Properties predicted by machine learning for possibly hypothetical materials (not simulated directly).

Oxygen vacancy migration in CuBaO2 (P4/mmm, #123) (path: the easiest) was studied in ML-r2SCAN on a learned potential's paths, where its diffusion barrier equals 0.95 eV.
the 1L-PdS2/CoSi2(111) interface was studied in ML-r2SCAN+rVV10, where its unrelaxed separation energy per unit area equals 1.14 J/m2.
Ir2Tb2Ge (C2/c, #15) was studied in ML-r2SCAN, where its bulk modulus B0 equals 130 GPa.
Rb3VOF5 (I4mm) was studied in ML-HSE06, on the structure from r2SCAN+U, where its ε∞ equals 2.18.
Within ML-r2SCAN, Ru3Zr2Ag(103) (P4/mmm, #123) is found to have an E_vac − EF of 4.31 eV.
Within an ML model of a dielectric-dependent hybrid with spin–orbit coupling, the CaxPb1−xHfO3 (x = 0.5)/PbSnO3 heterojunction, strained to BaSnO3 (001) (remark: this method failed a lab check) is found to have a ΔEv (first layer relative to the second layer) of 0.44 eV.
Within ML-HSE06, Mo2Mg3O9 (C2/c, #15) is found to have a predicted Eg of 4.88 eV.
TaHfOx glass (Ta:Hf = 61:39) was studied in ML-r2SCAN+rVV10 (remark: a learned potential made the glass), where its mass density equals 8.28 g/cm³.